Properties predicted by machine learning for known or invented materials (not simulated directly)

formula	symmetry	theory	remark	predicted bandgap energy [eV]
monoclinic GeNaO5HS	P21/c, monoclinic	ML-hybrid DFT (HSE06)	-	5.9
KLa6Al3Se14	P3	ML-hybrid DFT (HSE06)	-	2.8
cubic Gd2K2Cs4H3F9	Pm-3m, cubic	ML-hybrid DFT (HSE06)	-	5.2
orthorhombic V2Na5K5GeP2O16	Pnnm, orthorhombic	ML-hybrid DFT (HSE06)	-	3.8
monoclinic Pb2BaSi3O9	C2/c, monoclinic	ML-hybrid DFT (HSE06)	-	4.9
orthorhombic NiPbRb2O4	Cmmm, orthorhombic	ML-hybrid DFT (HSE06)	-	1.9
cubic Rh2Bi2Mn3YO12	Pn-3, cubic	ML-hybrid DFT (HSE06)	-	1.4
hexagonal TmHI2	P63/mmc, hexagonal	ML-hybrid DFT (HSE06)	4f levels left out	3.7
trigonal Na4K2O3	P3c1, trigonal	ML-hybrid DFT (HSE06)	-	3.0
K3U2NpO9	P2	ML-hybrid DFT (HSE06)	-	2.9
rhombohedral NiCd4Se5	R3m, rhombohedral	ML-HSE06+D3	-	1.5
orthorhombic LaSI (lanthanum sulfoiodide)	Pmmn, orthorhombic	ML-hybrid DFT (HSE06)	-	3.8
monoclinic Au6NbLi3O13	C2/m, monoclinic	ML-hybrid DFT (HSE06)	-	2.5
triclinic N5MnFe4O15	P1, triclinic	ML-hybrid DFT (HSE06)	-	2.2
Ti24H20Mg2O12	P-1	ML-hybrid DFT (HSE06)	-	0.0
Na2TiF5	P3	ML-hybrid DFT (HSE06)	-	3.2